Surrogate-model predictions

Calculations on Ca on Ti's site next to Y on Ti's site in rutile TiO2 in P42/mnm with surrogate HSE06 yield an energy gain upon Ca_Ti(0) + Y_Ti(0) → Ca_Ti–Y_Ti(0) of 0.34 eV.
With ML-estimated HSE06, we obtain for a complex of the P-on-Si substitution and S occupying one O site at nearest-neighbour separation in zircon-type ZrSiO4 a binding energy (positive if they attract) (between neutral defects) of 0.63 eV.
Calculations on the Mn-on-Ga substitution and the Cl interstitial on neighbouring sites in beta-Ga2O3 in C2/m with estimated HSE06 yield an energy gain upon Mn_Ga(-1) + Cl_i(+1) → Mn_Ga–Cl_i(0) of 0.97 eV.
With estimated HSE06, we obtain for Pt on Si's site next to interstitial Cu in 4H-SiC in P63mc a binding energy of the pair in charge state +1 of 0.63 eV.